Estimates, from a fitted model

For each compound: ML-estimated Poissons ratio; ML-estimated melting point [K]; ML-estimated coefficient of thermal conductivity [W/(m K)]; ML-estimated formation enthalpy [eV/atom]
La0.06Tb0.94: 0.27 1500 6.9 -0.06
B6 Eu1 H6 N4: 0.26 910 5.5 -0.77
Sr2LaCdAs3: 0.24 1600 1.2 -1.20
Mn1 Nd1 Sb2: 0.28 1500 8 -0.79
Mg6FePt: 0.30 1100 18 -0.24
La0.743Fe2.1Co1.9Sb12: 0.21 1100 1.7 -0.22
Li1 Ni1 S2: 0.29 1100 4.6 -0.80
Cd1 Nd2 Si2: 0.23 1700 11 -0.72
Pd4Sb8.64Sn3.36: 0.33 840 14 -0.34
CaZn2WN4: 0.31 1700 5.0 -0.65
Ge5 Nb2 Pt5 (Cmcm, #63): 0.37 1300 6.9 -0.47
Sc0.92Hf0.08: 0.27 1600 8 -0.12
Cs4YbHg2Cl11: 0.31 840 0.55 -1.94